compound & space group & theory & m$_{h}$* [mₑ] \\
\hline
Mg$_{3}$SrSiN$_{4}$ & I4$_{1}$/a & ML-r²SCAN & 3.06 \\
Sn$_{3}$Ge$_{19}$Si$_{4}$ & C2 & ML-r²SCAN & 0.266 \\